We used a machine-learned model to estimate what the named method would give for every value below; these are not calculations or measurements. Some random noise has been added.

Turning to P on N's site next to interstitial Pt in beta-Si3N4 (P63/m), the ML-predicted HSE06 hybrid DFT binding energy Eb (neutral defects, energy cost of separating the pair) amounts to 1.7 eV.
The short answer is that the ML-predicted HSE06 hybrid DFT binding energy (positive if they attract) (between neutral defects) for a C–Au defect pair (C_i–Au_i) in Ge is 1.5 eV.
Within ML-predicted r2SCAN meta-GGA, the work of separation after relaxation for Ta(110) in contact with ZrO2-ended BaZrO3(001) across an interface containing S at 2.8 atoms per nm² (remark: not checked against measurements) comes to 0.5 J/m2.
[ML-predicted HSE06 hybrid DFT] The binding energy (positive if they attract) (between neutral defects) for the Nb_Ge–B_Si complex in zincblende SiGe (F-43m, an ordered alloy) is 1.8 eV.
Note on the (Nbᵢ + Pdᵢ) complex in zincblende Si₀.₅Ge₀.₅ (F4̄3m, ordered alloy phase): Eb (energy released on pairing) for neutral defects with ML-predicted HSE06 hybrid DFT is about 1.3 eV.
Turning to Fe on B's site next to interstitial Au in BN (F-43m), the ML-predicted HSE06 hybrid DFT binding energy (positive if they attract) (between neutral defects) amounts to about 3.10 eV.
Note on Si substituting for Ge at the boundary between Ge(001) and a film of Sr (remark: an idealized interface): segregation energy (minimum dopant energy over interface sites minus its energy within the semiconductor) with ML-predicted r2SCAN meta-GGA is -0.20 eV.
This section concerns Pd on Si(111) with interstitial Cl at the interface (remark: an idealized interface), whose segregation energy (negative when the best interface site is more stable than a site inside the semiconductor) in ML-predicted r2SCAN meta-GGA is -3.29 eV.
ML-predicted HSE06 hybrid DFT predicts the binding energy (positive if they attract) (between neutral defects) for Cd on Si's site next to interstitial Zr in diamond cubic Si (Fd-3m) to be 1.9 eV.
The value we adopt for the ML-predicted HSE06 hybrid DFT pair binding energy (neutral pair from neutral constituents, energy released on pairing) of Al on Si's site next to interstitial Zr in diamond cubic Si (Fd-3m) is 1.7 eV.
According to ML-predicted HSE06 hybrid DFT, the binding energy (positive if they attract) (between neutral defects) for Co_Zr-P_O in monoclinic zirconia (P21/c) equals about 3.1 eV.
Entry for tantalum on the germanium site neighboring niobium on the germanium site in zincblende Si0.5Ge0.5 (F-43m, cubic, chemically ordered alloy): ML-predicted HSE06 hybrid DFT association energy (neutral defects, > 0 is attractive) = about 0.8 eV.
With exchange and correlation described by ML-predicted HSE06 hybrid DFT, the complex binding energy (positive if bound) for neutral defects for the Be<sub>Al</sub>-Pt<sub>Al</sub> associate in corundum (Al<sub>2</sub>O<sub>3</sub>) is 1.2 eV.
We consider a substitutional niobium impurity at the tungsten site adjacent to a substitutional silicon impurity at the tungsten site (Nb(W)–Si(W)) in 2H-tungsten diselenide, for which the ML-predicted HSE06 hybrid DFT complex binding energy (neutral defects, positive means attraction) is about -0.1 eV.
